Please note that all values here are machine-learned estimates of the indicated method's results, not actual calculations or measurements. Some random noise has been added.

Our ML-HSE06 estimate of the pair dissociation energy (energy needed to split the neutral pair into isolated neutral defects) for substitutional La on the Si site as a nearest neighbour of Al at an interstitial site in SiGe, ordered as zinc blende (the real alloy is random) is 2.3 eV.
The ML-r2SCAN number for the relaxed film-substrate work of separation of the TiN(001)-on-Si2N2O(110) (sinoite structure) interface carrying C at a dose of 9.5e14 cm^-2 (remark: not checked against measurements) is 0.90 J/m2.
Using ML-HSE06, we find that the defect-pair binding energy for an interstitial H atom directly beside the N interstitial in cubic BN (remark: all defects neutral) is 4.4 eV.
The energy of segregation (dopant at the optimal interface site minus dopant in the semiconductor) that ML-r2SCAN assigns to the Zr interstitial at the Hf5Si3/Si(111) interface (remark: an idealized interface) is -2.1 eV.
The pair binding strength (energy by which the neutral pair lies below its separate neutral constituents) for a complex of Co on the Si sublattice and Co at a site normally held by Ge at nearest-neighbour separation in SiGe, according to ML-HSE06, is 0.4 eV.
Q: What is the ML-HSE06 binding energy (energy released when two neutral defects form a neutral pair) for MgO containing the V_O defect and Zr on the Mg sublattice as nearest neighbours? A: about 1.7 eV.
For Sc(0001) on B-ended HfB2(0001) (aluminium diboride structure) with H at a coverage of 0.57 ML between them (remark: not checked against measurements), the ML-r2SCAN relaxed work of separation (impurity left on the energetically preferred surface) is 6.3 J/m².
If ML-HSE06 is used for the 1NN complex of one Ru atom in an interstitial position with an extra Hf atom between lattice sites in germanium, the resulting complex binding energy (sum of the two neutral formation energies minus that of the neutral pair) is 1.5 eV.
